About these data: all values are estimated by a machine-learned model of the named method and are neither calculated nor measured. Some random noise has been added.

The ML-estimated HSE06 number for the pairing energy (isolated neutral defects minus neutral pair, positive if bound) of substitutional Te on the O site and one Cr atom in an interstitial position in adjacent positions in the Ga2O3 (C2/m) lattice is -0.7 eV.
With exchange and correlation described by ML-estimated HSE06, the pair dissociation energy (energy needed to split the neutral pair into isolated neutral defects) for an extra Zr atom between lattice sites directly beside Ti at a site normally held by Ga in zinc-blende GaP is about 1.3 eV.
For As at a site normally held by O immediately neighbouring an extra Zr atom between lattice sites in rutile TiO2 (remark: all defects neutral), ML-estimated HSE06 gives the pairwise binding energy as 0.40 eV.
Here the complex binding energy (sum of the two neutral formation energies minus that of the neutral pair) for the first-neighbour pair formed by the Fe interstitial and the Au interstitial in MgO is given by ML-estimated HSE06 as about 5.1 eV.
For reference, the ML-estimated HSE06 binding energy (cost of moving the two defects far apart, all species neutral) for a single Cl interstitial and the N_P substitutional defect side by side in zinc-blende InP is 0.71 eV.
Using ML-estimated HSE06, we find that the pair dissociation energy (energy needed to split the neutral pair into isolated neutral defects) for a complex of the Co_In substitutional defect and the La_In substitutional defect at nearest-neighbour separation in bixbyite In2O3 is about 0.5 eV.
The predicted neutral complex binding energy for the Be-on-Ge substitution next to the Ni interstitial in rutile GeO2, using ML-estimated HSE06, is about 5.7 eV.
According to ML-estimated HSE06, the neutral binding energy (referenced to the two isolated neutral defects, positive if pairing is favoured) for the 1NN complex of Br occupying one N site with substitutional P on the N site in BN (F-43m) equals 0.9 eV.
